ML estimates for real and hypothetical materials (not simulated directly)

We ran ML-r2SCAN shifted to the HSE06 gap on KRb(S2)2 in C2/m and found that its efficiency of an ideal solar cell 0.5 μm thick by direct absorption is 6 %. When tetragonal MgNaCl3 in P4/mbm, No. 127 is calculated with ML-r2SCAN shifted to the HSE06 gap, the efficiency of an ideal solar cell 0.5 μm thick by direct absorption is 0 %. We ran ML-r2SCAN shifted to the HSE06 gap on triclinic PdBe2NaK2F10 in P-1, No. 2 and found that its efficiency of an ideal solar cell 0.5 μm thick by direct absorption is 1 %. When orthorhombic ordered Y2Se0.5S2.5 in Immm, No. 71 is calculated with ML-r2SCAN+rVV10 shifted to the HSE06 gap, the efficiency of an ideal solar cell 0.5 μm thick by direct absorption is 9 %.